Estimates from a network trained on simulations for possibly hypothetical materials (not first-principles results).

Task: estimate the ML-r2SCAN result for Y3Ni4In7 [C2/m, No. 12].
Answer: free-carrier plasma frequency 3.44 eV

Q: What does ML-r2SCAN give for SrPd2 [Fd-3m, No. 227]?
A: The free-carrier plasma frequency is 2.80 eV.

Task: estimate the ML-r2SCAN result for VPd2Ru3 [P4/mmm, No. 123].
Answer: free-carrier plasma frequency 5.74 eV

Q: What does ML-r2SCAN give for CaNi5Ga7 [Pca21]?
A: The free-carrier plasma frequency is 3.22 eV.

Task: estimate the ML-r2SCAN result for SrFe3Ge2 [Immm, No. 71].
Answer: free-carrier plasma frequency 2.65 eV

Q: What does ML-r2SCAN give for Hf2ZnAs [P2_1/m, No. 11]?
A: The free-carrier plasma frequency is 3.82 eV.

Task: estimate the ML-r2SCAN result for Ba2Ir6SiB [R-3m, No. 166].
Answer: free-carrier plasma frequency 2.95 eV

Q: What does ML-r2SCAN give for YFeCu2Ga2 [P-3m1, No. 164]?
A: The free-carrier plasma frequency is 3.21 eV.

Task: estimate the ML-r2SCAN result for Ba4Sr10ScV [P-3m1, No. 164].
Answer: free-carrier plasma frequency 1.25 eV

Q: What does ML-r2SCAN give for Mo3GaC2 [Pmc2_1, No. 26]?
A: The ħω_p (r²SCAN) is 3.64 eV.

Q: What does ML-r2SCAN give for PrRu4As12 [Im-3, No. 204]?
A: The free-carrier plasma frequency is 1.65 eV.

Task: estimate the ML-r2SCAN result for SrRh3C [Pm-3m, No. 221].
Answer: free-carrier plasma frequency 3.95 eV

Task: estimate the ML-r2SCAN result for HfCoCu [Cmcm, No. 63].
Answer: free-carrier plasma frequency 3.78 eV

Q: What does ML-r²SCAN+U give for Au5VO4 [I-4m2, No. 119]?
A: The free-carrier plasma frequency is 2.25 eV.

Q: What does ML-r2SCAN give for YCoSi2 [P2_1/m, No. 11]?
A: The free-carrier plasma frequency is 3.83 eV.

Q: What does ML-r2SCAN give for Nb4W2AuHg [Pmma, No. 51]?
A: The free-carrier plasma frequency is 4.01 eV.

Task: estimate the ML-r2SCAN result for FeRh4Pd4 [P1, No. 1].
Answer: free-carrier plasma frequency 3.81 eV

Task: estimate the ML-r2SCAN result for CsLa2Ni3P2Pd3 [Pmm2].
Answer: free-carrier plasma frequency 2.96 eV

Task: estimate the ML-r2SCAN result for Hf3Mg4Ni [P4/mmm, No. 123].
Answer: free-carrier plasma frequency 3.50 eV

Q: What does ML-r²SCAN+rVV10 give for As2Se [P-3m1]?
A: The free-carrier plasma frequency is 1.80 eV.

Q: What does ML-r²SCAN, from the Fermi surface give for CrMoN2 [P3m1, No. 156]?
A: The average unscreened plasma frequency is 2.53 eV.

Task: estimate the ML-r2SCAN result for Sc2Pt3Si5 [Ibam].
Answer: free-carrier plasma frequency 2.76 eV

Task: estimate the ML-r2SCAN result for U3Co8Ni5 [R3m, No. 160].
Answer: free-carrier plasma frequency 1.86 eV

Task: estimate the ML-r2SCAN result for Sr9Mg6In [P6_3/mmc, No. 194].
Answer: free-carrier plasma frequency 1.83 eV

Task: estimate the ML-r2SCAN result for ScRu4Ge2 [Cmmm, No. 65].
Answer: free-carrier plasma frequency 4.05 eV

Task: estimate the ML-r2SCAN result for BaRuIrLi2 [P-6m2, No. 187].
Answer: free-carrier plasma frequency 4.47 eV

Q: What does ML-r2SCAN give for CaPd3Ge2 [Imma]?
A: The free-carrier plasma frequency is 3.43 eV.

Task: estimate the ML-r2SCAN result for Sr2Fe3Co3Ge4 [R-3m, No. 166].
Answer: free-carrier plasma frequency 2.53 eV

Q: What does ML-r2SCAN give for CaPb [Cmmm]?
A: The free-carrier plasma frequency is 4.89 eV.

Q: What does ML-r2SCAN give for CuSi3NiMo [P2/m, No. 10]?
A: The free-carrier plasma frequency is 3.59 eV.

Task: estimate the ML-r²SCAN+rVV10 result for PrTe2Se [Cmcm, No. 63].
Answer: free-carrier plasma frequency 6.47 eV

Task: estimate the ML-r²SCAN+rVV10 result for Ba12As3P3O2 [P4/mbm, No. 127].
Answer: free-carrier plasma frequency 1.30 eV